Estimates, from a fitted model

# ML-estimated shear modulus [GPa]; ML-estimated Debye temperature [K]; ML-estimated highest optical phonon frequency [cm⁻¹]
potassium barium fluoride KBaF3 = 19.4 280 303
SiTa2 (I4/mcm, tetragonal) = 128 390 424
CaH4WO6 = 21.3 330 2532
lithium cerium antimonide Li3CeSb2 (P-3m1, trigonal) = 31.6 290 346
CeMoPt = 36.9 190 211
potassium iron fluoride K3FeF6 = 17.3 330 518
Bi1.2Sb0.8Te3 = 19.3 160 149
Rb4Co3Si6Pb8O27 = 25.2 270 1019
Nb-Al-Mn compound NbAlMn = 92 470 400
Sr3Ca2V2Mo2O14 = 55 450 875
KSrF3 = 22.8 340 340
Zr-Ta compound Zr2Ta (Fd-3m, cubic) = 22.9 160 214
manganese arsenide Mn0.7As0.3 = 37.7 300 282
Ti8MnSiGeC4 = 114 600 649
K0.85Rb0.15B5.67 = 96 820 1223
Ge2Zr3 = 82 380 282
gold antimonide Au5Sb3 = 21.7 160 157
Zr-Nb-Fe compound ZrNbFe = 51 320 279
LiNi0.45Al0.05Co0.375Mn0.125O2 = 71 560 628
CdZn2 = 31.5 270 143
Ta-Fe-Pb compound TaFe6Pb6 = 39.3 220 231
manganese oxide Mn4O = 70 430 451
calcium iron oxide Ca5Fe4O11 = 56 470 681
OCaGe2 = 34.6 330 529